crystal, space group, case, functional, remark, result
ordered Mg0.75Zn0.25Te, P-43m, vanadium substitutional on Mg, ML-HSE06, further charges may be stable, transition level above valence band (+1/0) 0.97 eV
beryllium silicon nitride, Pna21, Al substitutional on Be, ML-HSE06, further charges may be stable, transition level above valence band (+1/0) 5.93 eV
niobium iron germanide Nb3Fe4Ge4, Immm, -, ML-r2SCAN, -, plasma frequency 1.99 eV
bismuth copper iridium sulfide BiCuIrS3, P212121, "S self-interstitial, in the growth that favours it most", ML-r²SCAN with HSE06 band edges, further charges may be stable, formation energy with Fermi level in mid gap 2.28 eV
MoSi2(101) (I4/mmm)/Ag2BaGeS4(001) (I-42m) junction, -, -, ML-r²SCAN+rVV10, this method failed a lab check, work of separation 1.04 J/m²
copper zinc indium sulfide CuZn2InS4, Pmn21, -, ML-HSE06, -, formation energy -0.81 eV/atom
CuAu(101) coating on ThO2(111) (fluorite type), -, -, ML-r²SCAN+rVV10, this method failed a lab check, work of separation 0.89 J/m²
LaCuMgS3, P21/m, -, ML-r²SCAN+rVV10, without LO-TO splitting, highest zone-center phonon frequency 327 cm-1
"MgxZn1−xO (x = 0.1875)/AlxGa1−xN (x = 0.4375) heterojunction, coherently strained to (0001)-oriented GaN", -, -, ML-HSE06 + spin-orbit coupling, this method failed a lab check, electron barrier from the first layer into the second 0.62 eV
rubidium lanthanum fluoride Rb3LaF6, P21/c, -, ML-HSE06, -, predicted band gap 8.23 eV
SrTh4(AsO4)6, P1, -, ML-DD-r²SCANH with spin-orbit coupling, -, predicted band gap 7.79 eV
Na2Cr2PuS6, C2/m, -, ML-r2SCAN, -, mean electron effective mass 5.9 m_e
HfPt on amorphous HfSiO4, -, -, ML-r2SCAN, a learned potential made the glass, unrelaxed work of separation 2.38 J/m²
kesterite Ag2ZnSiSe4, -, H interstitial defect, "an ML model of the study of a defect (r²SCAN, against HSE06's band edges)", further charges may be stable, "defect's formation energy in mid-gap, under the growth that favours it 1.61 eV"
ordered Ba0.5Ca0.5CdF4, Pmmm, -, ML-r2SCAN, -, mean electron effective mass 0.55 m_e
rubidium calcium neptunium oxide Rb3Ca2NpO6, Pc, -, ML-DD-RSH-CAM with spin-orbit coupling, -, predicted band gap 4.85 eV